Estimated by a model fitted to DFT

gallium nitride, Cᵢ-Cu_Ga complex / surrogate HSE06 hybrid DFT (remark: shallow levels aren't counted) / ε(-/0) − E_v 2.35 eV
rutile germanium dioxide, Li_Ge-B_Ge complex / ML-predicted HSE06 hybrid DFT (remark: shallow levels aren't counted) / ε(2-/-) − E_v 1.38 eV
bixbyite In2O3 [Ia-3], Be on In's site next to interstitial O / surrogate HSE06 hybrid DFT (remark: shallow levels aren't counted) / ε(0/+) − E_v 1.37 eV
hexagonal La2O3 [P-3m1], Na on La's site next to Na on La's site / ML-estimated HSE06 hybrid DFT (remark: shallow levels aren't counted) / ε(2-/0) − E_v 1.25 eV
sapphire (alumina), Hf_Al-B_Al complex / estimated HSE06 hybrid DFT (remark: shallow levels aren't counted) / ε(2-/-) − E_v 7.37 eV
m-zirconia, Kᵢ-Na_Zr complex / surrogate HSE06 hybrid DFT (remark: shallow levels aren't counted) / ε(2-/0) − E_v 1.43 eV
gallium arsenide, Beᵢ-Sc_Ga complex / ML-predicted HSE06 hybrid DFT (remark: shallow levels aren't counted) / ε(0/2+) − E_v 1.02 eV
gallium phosphide, In_Ga-Ag_Ga complex / ML-HSE06 hybrid DFT (remark: shallow levels aren't counted) / ε(-/0) − E_v 0.31 eV
β-silicon nitride, Sn_Si-Nb_Si complex / ML-estimated HSE06 hybrid DFT (remark: shallow levels aren't counted) / ε(-/0) − E_v 3.6 eV
4H-silicon carbide, Fᵢ-Beᵢ complex / surrogate HSE06 hybrid DFT (remark: shallow levels aren't counted) / ε(-/+) − E_v 2.63 eV
beta-gallium oxide [C2/m], Sr_Ga-Al_Ga complex / ML-estimated HSE06 hybrid DFT (remark: shallow levels aren't counted) / ε(-/0) − E_v 0.95 eV
hafnium silicate [I4₁/amd], Na_Hf-C_O complex / ML-HSE06 hybrid DFT (remark: shallow levels aren't counted) / ε(0/+) − E_v 3.04 eV
polar orthorhombic hafnium oxide [Pca2₁], Naᵢ-C_Hf complex / ML-estimated HSE06 hybrid DFT (remark: shallow levels aren't counted) / ε(3-/-) − E_v 4.75 eV
cubic BAs [F-43m], P on B's site next to interstitial Cl / ML-HSE06 hybrid DFT (remark: shallow levels aren't counted) / ε(0/+) − E_v 1.48 eV
zinc-blende AlAs [F-43m], B on Al's site next to interstitial Cr / estimated HSE06 hybrid DFT (remark: shallow levels aren't counted) / ε(0/+) − E_v 1.36 eV
indium phosphide, Ni_In-Cd_In complex / estimated HSE06 hybrid DFT (remark: shallow levels aren't counted) / ε(2-/-) − E_v 0.63 eV
bromellite (beryllium oxide), Cuᵢ-Zn_Be complex / surrogate HSE06 hybrid DFT (remark: shallow levels aren't counted) / ε(3-/-) − E_v 9.03 eV
zinc blende GeSi, Ta_Ge-Ni_Si complex, ordered alloy structure / ML-HSE06 hybrid DFT (remark: shallow levels aren't counted) / ε(-/0) − E_v 0.59 eV
rutile SnO2 [P42/mnm], C on Sn's site next to interstitial F / surrogate HSE06 hybrid DFT (remark: shallow levels aren't counted) / ε(-/0) − E_v 1.65 eV
HZO [Pc], Zn_Zr-Al_Zr complex, ordered alloy structure / ML-estimated HSE06 hybrid DFT (remark: shallow levels aren't counted) / ε(3-/-) − E_v 1.73 eV
diamond cubic Si [Fd-3m], vacancy of Si next to interstitial K / ML-HSE06 hybrid DFT (remark: shallow levels aren't counted) / ε(-/0) − E_v 0.69 eV
α-calcium fluoride, Y_Ca-Al_Ca complex / ML-estimated HSE06 hybrid DFT (remark: shallow levels aren't counted) / ε(2-/0) − E_v 9.17 eV
C [Fd-3m], As on C's site next to Ga on C's site / ML-HSE06 hybrid DFT (remark: shallow levels aren't counted) / ε(0/+) − E_v 0.93 eV
germanium, Te_Ge-Ag_Ge complex / ML-HSE06 hybrid DFT (remark: shallow levels aren't counted) / ε(-/0) − E_v 0.74 eV
ceria (CeO₂) [Fm3̄m], Na_Ce-B_Ce complex / ML-predicted HSE06 hybrid DFT (remark: shallow levels aren't counted) / ε(+/2+) − E_v 0.65 eV
cubic scandium oxide [Ia3̄], Nb_Sc-Al_Sc complex / ML-predicted HSE06 hybrid DFT (remark: shallow levels aren't counted) / ε(2-/-) − E_v 5.53 eV
alpha-quartz silica, Be_Si-As_Si complex / ML-estimated HSE06 hybrid DFT (remark: shallow levels aren't counted) / ε(3-/-) − E_v 6.36 eV
2H-WS2 [P63/mmc], Sn on W's site next to Ta on W's site / estimated HSE06 hybrid DFT (remark: shallow levels aren't counted) / ε(3-/2-) − E_v 1.07 eV